{"formula": "orthorhombic La2 Mg3 Mo1 N7 Sc1", "sg": "No. 55", "xc": "ML-r²SCAN shifted to the HSE06 gap", "estimated onset above band gap [eV]": 0.35}
{"formula": "orthorhombic In3 P1 S2 Sc3", "sg": "No. 65", "xc": "ML-r²SCAN", "states at Fermi level [per eV per atom]": 0.38}
{"formula": "CaMg3Br8", "sg": "Aea2", "xc": "ML-r²SCAN and r²SCAN+rVV10", "highest polar longitudinal frequency [cm-1]": 312}
{"formula": "tetragonal Al2 As4 Cd1 Ge1", "sg": "No. 121", "xc": "ML-r²SCAN+rVV10", "cohesive energy [eV/atom]": 3.5}
{"formula": "Nd3Sb5O12", "sg": "I-43m", "case": "at 300 K", "xc": "ML-r²SCAN", "median lifetime (heat carriers) [ps]": 13}
{"formula": "orthorhombic B1 Be2 Cu1 S4", "sg": "No. 62", "xc": "ML-r²SCAN+rVV10", "distance to the next valence band of its spin [eV]": 0.01}
{"formula": "tetragonal K2 Li1 S4 Sb1", "sg": "No. 121", "xc": "ML-r²SCAN+rVV10 shifted to the HSE06 gap", "birefringence at long wavelengths": 0.07}
{"formula": "Li3GaMo2O6(AsO4)2", "sg": "P-1", "xc": "ML-HSE", "electronic polarisability [Å³ per formula unit]": 27}